Estimated by a model fitted to DFT

Formula	Method	Remark	Work of separation [J/m²]
Pm-3m CsCl(110) deposited on F-43m BAs(110)	ML-predicted r2SCAN+rVV10	-	0.28
La2SiO5(100) with an Ir(111) overlayer	ML-predicted r2SCAN+rVV10	this method failed a lab check: a work of adhesion's change between two substrates	1.09
Fm-3m Co2FeAl(100) deposited on Pm-3m ScPt(111)	ML-predicted r2SCAN+rVV10	-	3.5
Ag(001) on Li-ended LiAlO2(101) (γ-LiAlO2 structure)	ML-predicted r2SCAN+rVV10	this method failed a lab check: a work of adhesion's change between two substrates	0.5